NaBaAsS₃ in P3̄, (011̄2) face by ML-r2SCAN+rVV10 -> IP 4.9 eV
Ag₂CdSiS₄ in Pc, V(Ag) defect by ML-r2SCAN with HSE06 band edges (remark: further charges may be stable) -> acceptor ionization energy (0/−1) 0.2 eV
Zr3GaFe9Ge2 in P4/nmm by ML-r²SCAN -> predicted bandgap energy 0.0 eV
silicon yttrium oxide glass (Si₀.₈₈Y₀.₁₂O₁.₉₄) by ML-r²SCAN (remark: a learned potential made the glass) -> formation energy per atom -3.0 eV/atom
InSbO₃ in Pcca by ML-HSE06 -> enthalpy of formation -1.4 eV/atom
CaSe(100) (Fm3̄m) with a Mo(110) (Im3̄m) overlayer by ML-r2SCAN+rVV10 (remark: this method failed a lab check) -> work of separation (WoS) 1.3 J/m²
Ag₃NiAs₂ in Pmc2₁ by ML-r²SCAN -> enthalpy of formation 0.0 eV/atom
LiBaGeTaO₆ in F4̄3m, (211) face by ML-r²SCAN -> surface energy γ 1.0 J/m²
Sr₁₂B₅Ru in C2/m by ML-r2SCAN+rVV10 -> enthalpy of formation -0.1 eV/atom
AuGa₂ on top of Si(111) by ML-r²SCAN -> interface energy per unit area 0.6 J/m²
Ra₂CuScO₄ in P4/mmm by ML-HSE06 -> optical dielectric constant 4.1
BaTe₄Au₂O₈ in I4/mmm, Au(Ba) defect, in the growth regime where the defect forms most readily by ML-r2SCAN with HSE06 band edges (remark: further charges may be stable) -> defect formation energy E^f for a mid-gap Fermi level 1.6 eV
PdAg₂Au in F4̄3m, (100) face by ML-r²SCAN -> electron work function 4.6 eV
aluminum antimonide in P6₃mc by ML-r²SCAN -> optical dielectric constant 10
AlSiLaON glass (22.3 at.% Al, 8.6 at.% Si, 8.2 at.% La, 56.6 at.% O and 4.3 at.% N) by ML-r2SCAN with HSE06's shift (remark: a learned potential made the glass; this method failed a lab check) -> predicted Tauc gap 5.7 eV
V₂C on top of 4H-SiC(0001̄) by ML-r2SCAN with HSE06 band edges (remark: this method failed a lab check) -> φ_Bn 1.5 eV
Mg₃IrGa in Pmmn, (100) face by ML-r²SCAN -> *OOH adsorption energy ΔE from r2SCAN 1.9 eV
tin indium aluminum oxide glass (Sn₀.₇In₀.₁₇Al₀.₁₃O₁.₈₅) by ML-r2SCAN with HSE06's shift (remark: a learned potential made the glass; this method failed a lab check) -> predicted Tauc gap 2.4 eV
ScSiON glass (20.1 at.% Sc, 18.6 at.% Si, 49 at.% O and 12.3 at.% N) by ML-r²SCAN (remark: a learned potential made the glass) -> formation energy per atom -2.9 eV/atom
SiAlON glass (31 at.% Si, 3.8 at.% Al, 59.9 at.% O and 5.2 at.% N) by ML-r²SCAN (remark: a learned potential made the glass) -> zero-frequency dielectric constant 4.3
Au₂ZrTiO₅ in P1̄ by ML-r2SCAN+U -> modulus of rigidity (G) 35 GPa
SrZrO₃/BaₓPb₁₋ₓTiO₃ (x = 0.5) heterostructure (substrate: SrTiO₃(001)) by an ML model of a dielectric-dependent hybrid + SOC (remark: this method failed a lab check) -> CBO (Ba₀.₅Pb₀.₅TiO₃ relative to SrZrO₃) -2.0 eV
CoSn₂ on top of Si(001), with Te segregated at the interface by ML-r²SCAN -> interface energy per unit area 0.6 J/m²
amorphous Hf55Al32In7La6 oxide by ML-r2SCAN+rVV10 (remark: a learned potential made the glass) -> elastic modulus (E) 141 GPa